Machine-learning estimates, not calculations

surrogate HSE06 gives the Mg_Si–C_N center in β-Si3N4 (space group P6_3/m) a binding energy (C_N⁰ + Mg_Si⁻ ⇌ (C_N–Mg_Si)⁻, positive means attraction) of 0.97 eV.